None of the values below was calculated or measured; each is a machine-learned estimate of what the named method would yield. Some random noise has been added.

Here the pairing energy (positive = bound) for neutral defects for the Cl-Al pair (Cl_i–Al_i) in zinc-blende InP is given by ML-estimated hybrid DFT (HSE06) as 1.4 eV.
For the Cr-N pair (Cr_Si–N_i) in diamond cubic Si, ML-estimated hybrid DFT (HSE06) gives the binding energy of the complex (energy released on pairing) for neutral pair from neutral constituents as 2.03 eV.
We report the ML-estimated hybrid DFT (HSE06) pairing energy (neutral pair from neutral constituents, positive if bound) for a pair made of a substitutional Si atom and a substitutional W atom (Si_Ge–W_Ge) in Ge as 0.3 eV.
The ML-estimated hybrid DFT (HSE06) result for the pairing energy for neutral defects (positive = bound) of a pair made of an As-on-O substitution and a Sb-on-O substitution in rutile O2Sn (P4_2/mnm) is about 0.3 eV.
When the Au-P pair (Au_i–P_Si) in β-Si3N4 (P6_3/m) is treated with ML-estimated hybrid DFT (HSE06), the binding energy (positive if they attract) (between neutral defects) is about 3.0 eV.
